Output of a DFT surrogate for real and hypothetical materials (not simulated directly).

With ML-r2SCAN with HSE06 band edges, we obtain for an YTe/diamond(001) Schottky contact (remark: this method failed a lab check) a Schottky barrier height for electrons of 4.29 eV.